formula & symmetry & system & functional & κ_L (isotopically pure) [W/m·K] \\
\hline
CuAg2F8 & P21/c & 300 K & ML-r2SCAN & 1.7 \\